Estimates from a network trained on simulations (not calculations)

Compound & Symmetry & Functional & Highest polar LO phonon frequency [cm^-1] \\
\hline
Al(GeO$_3$)F & P$\bar{3}$ & ML-r2SCAN & 958 \\
Ge$_2$O$_3$(SeO$_4$) & Pmn2$_1$ & ML-r2SCAN+rVV10 and r2SCAN & 1066 \\
Fe$_2$InCoO$_6$ & P$\bar{3}$m1 & ML-r2SCAN+U and HSE06 & 725 \\
CdCo$_2$ & I4$_1$22 & ML-r2SCAN & 288 \\
Sr$_3$TeO$_2$ & P$\bar{3}$m1 & ML-r2SCAN and r2SCAN+rVV10 & 420 \\
In$_8$Sb$_7$AsO$_{24}$ & Cc & ML-r2SCAN+rVV10 and r2SCAN & 757 \\
VCd$_3$Bi$_{12}$I$_2$O$_{28}$ & P4bm & ML-PBEsol+U & 733 \\
AlGa7O12 & P-1 & ML-r2SCAN & 812 \\
Ba4La4In3CoO16 & P1 & ML-r2SCAN+U and HSE06 & 658 \\
BaMgTiSe$_4$ & Cmm2 & ML-r2SCAN and r2SCAN+rVV10 & 389 \\
Y$_4$ZnAg$_2$Ge$_3$Te$_{10}$Se$_2$ & C2 & ML-r2SCAN and r2SCAN+rVV10 & 236 \\
CuAl$_2$GeO$_6$ & C2 & ML-r2SCAN & 836 \\
BiMgO(TaO$_4$) & P2$_1$/c & ML-r2SCAN+U and HSE06 & 880 \\
Sr$_3$P$_2$ & Pbcm & ML-r2SCAN & 282 \\
Sr$_2$Al$_2$O$_5$ & Fmmm & ML-r2SCAN & 878 \\
Ge$_2$O$_3$(WO$_4$) & Pmn2$_1$ & ML-r2SCAN+rVV10 and r2SCAN & 1048 \\